ordered Ge0.3Sn0.7O2 (010) (Cmmm)
functional: ML-DFT (r2SCAN)
VBM depth below vacuum: 7.7 eV

Sm7DyIn7Cu16Sn (C2/m)
functional: ML-DFT (r2SCAN)
modulus of rigidity: 41 GPa

SiO2-Al2O3-Y2O3 glass (17.8 mol% Al2O3 and 9.6 mol% Y2O3, balance SiO2)
functional: ML-DFT (r2SCAN)
remark: a learned potential made the glass
estimated band gap including tail states: 4.7 eV

Sr2Rh4AuAs3 (R-3m)
functional: ML-DFT (r2SCAN)
plasma energy ħω_p: 3.3 eV

Bi2O3-Ta2O5-La2O3 glass (22 mol% Ta2O5 and 15 mol% La2O3, balance Bi2O3)
functional: ML-r2SCAN+rVV10
remark: a learned potential made the glass
Young's modulus: 55 GPa

P4/nmm LaOBr(001) on R-3m Bi2Te2S(0001)
functional: ML-r2SCAN+rVV10 with HSE06 band edges
barrier height for holes going from LaOBr to Bi2Te2S: -2.4 eV

RbBa3O2 (101) (P21/m)
functional: ML-DFT (r2SCAN)
surface energy σ: 0.2 J/m²

TiO2-ZrO2-Nb2O5 glass (27.8 mol% ZrO2 and 3.1 mol% Nb2O5, balance TiO2)
functional: ML-DFT (r2SCAN)
remark: a learned potential made the glass
static relative permittivity ε_r: 29

Cu3Ga3Te4Se2 (C2), P_i, at the chemical potential limit most favorable to the defect
functional: ML-r2SCAN+rVV10 with HSE06 band edges
remark: further charges may be stable
formation energy with the Fermi level at midgap: 2.5 eV

TiRu on SiGe(001)
functional: ML-r2SCAN with HSE06 band edges
remark: this method failed a lab check
electron injection barrier: 0.6 eV

tin(100) coating on calcium fluoride (110)
functional: ML-r2SCAN+rVV10 with HSE06 band edges
electron injection barrier: 4.4 eV

SiO2-La2O3-SnO2 glass (25.8 mol% La2O3 and 17.6 mol% SnO2, balance SiO2)
functional: ML-r2SCAN+rVV10
remark: a learned potential made the glass
Young's modulus: 79 GPa

AuSr on amorphous HfO2 with 4.5 O/nm² between them
functional: ML-DFT (r2SCAN)
remark: a learned potential made the glass; this method failed a lab check
effective work function: 3.8 eV

LaPGeO5 (P-1)
functional: ML-r2SCAN+U
conduction-band effective mass: 2.8 m₀

Hf0.63Al0.37OxNy glass (N/(N+O) = 0.83)
functional: ML-DFT (r2SCAN)
remark: a learned potential made the glass
static relative permittivity ε_r: 21

potassium iodide (100) grown on bismuth selenide (0001), fit 2
functional: ML-r2SCAN+rVV10
remark: this method failed a lab check
W_sep: 0.2 J/m²

barium chloride (BaCl2) (Pnma), Va_Cl
functional: ML-hybrid DFT (HSE06)
remark: further charges may be stable
(0/1−) level relative to the valence band maximum: 5.9 eV

cubic germanium telluride (111) grown on AgYTe2(100)
functional: ML-r2SCAN+rVV10
remark: this method failed a lab check
W_sep: 0.4 J/m²

Ca2Ge3Cl2F12 (P-4m2)
functional: ML-r2SCAN+rVV10
m_h*: 4 m₀

C19H20INO3 (P1)
functional: ML-r2SCAN+rVV10
estimated band-gap energy: 3.3 eV

Zr2NiIr2Pd3 (122) (Pmmn)
functional: ML-DFT (r2SCAN)
workfunction: 4.5 eV

Ge0.68Te0.32O2 glass
functional: ML-r2SCAN with HSE06's shift
remark: a learned potential made the glass; this method failed a lab check
estimated Tauc gap: 4.1 eV

ScGa3O6 (Pna21), at 300 K
functional: ML-DFT (r2SCAN)
phonon thermal conductivity of the isotopically pure crystal: 2.7 W m⁻¹ K⁻¹

Ca2Y2Zr5Ni19Ag2Pt3 (Amm2)
functional: ML-DFT (r2SCAN)
modulus of rigidity: 67 GPa